## monoclinic NaGeTe₃ (#9)
ML-r²SCAN+rVV10 results
ΔE(VB1–VB2): 0.01 eV

## orthorhombic O₁₀H₁₀Br₂CdN₂S₂ (#43)
ML-r²SCAN+rVV10 results
ΔE(VB1–VB2): 0.00 eV

## Pt(IH3)2(IS2)2 (Amm2)
ML-r²SCAN+rVV10 results
ΔE(VB1–VB2): 0.29 eV

## rhombohedral CrU₂Ac₆Cl₇O₁₃ (#148)
ML-r2SCAN meta-GGA results
ΔE(VB1–VB2): 0.02 eV

## triclinic C₁₄H₁₁N₃S₂ (#2)
ML-r²SCAN+rVV10 results
ΔE(VB1–VB2): 0.04 eV

## monoclinic Li₂B₃O₄N (#6)
ML-r2SCAN meta-GGA results
ΔE(VB1–VB2): 0.14 eV

## Rb2Cr3O10 (P21/c)
ML-r2SCAN meta-GGA results
ΔE(VB1–VB2): 0.00 eV

## Ga2AlAsS3 (Cm)
ML-r²SCAN+rVV10 results
ΔE(VB1–VB2): 0.80 eV

## K2Ga2As2O (C2/m)
ML-r2SCAN meta-GGA results
ΔE(VB1–VB2): 0.02 eV

## Ca3WO6 (R3)
ML-r2SCAN meta-GGA results
ΔE(VB1–VB2): 0.00 eV

## tetragonal RuNiZr₂Sb₂ (#122)
ML-r2SCAN meta-GGA results
ΔE(VB1–VB2): 0.00 eV

## tetragonal Al₂Zn₃Se₆ (#111)
ML-r2SCAN meta-GGA results
ΔE(VB1–VB2): 0.01 eV

## monoclinic B₃H₅N₁₃O₂ (#15)
ML-r²SCAN+rVV10 results
ΔE(VB1–VB2): 0.01 eV

## triclinic O₁₈H₁₈N₈In (#2)
ML-r²SCAN+rVV10 results
ΔE(VB1–VB2): 0.04 eV

## triclinic Cs₂₁Sb₃Te₂S₄ (#2)
ML-r2SCAN meta-GGA results
ΔE(VB1–VB2): 0.01 eV

## triclinic C₈H₈BrSi₃O (#2)
ML-r²SCAN+rVV10 results
ΔE(VB1–VB2): 0.17 eV

## rhombohedral In₄CdSb₄Se (#160)
ML-r²SCAN+rVV10 results
ΔE(VB1–VB2): 0.00 eV

## orthorhombic LiNa₂Cl₃ (#71)
ML-r²SCAN+rVV10 results
ΔE(VB1–VB2): 0.01 eV

## trigonal MoBaO₄ (#163)
ML-r2SCAN meta-GGA results
ΔE(VB1–VB2): 0.00 eV

## P18Cl14N4 (P-1)
ML-r²SCAN+rVV10 results
ΔE(VB1–VB2): 0.00 eV

## triclinic RuSn₃Ga₃Mg₃Cs₆ (#2)
ML-r2SCAN meta-GGA results
ΔE(VB1–VB2): 0.11 eV

## trigonal TiZrCa₂As₂O₁₁ (#164)
ML-r2SCAN meta-GGA results
ΔE(VB1–VB2): 0.00 eV

## monoclinic Sc₁₀O₂₄S₃ (#5)
ML-r2SCAN meta-GGA results
ΔE(VB1–VB2): 0.01 eV

## cubic MnCs₂GeCl₆ (#225)
ML-r²SCAN+rVV10 results
ΔE(VB1–VB2): 0.75 eV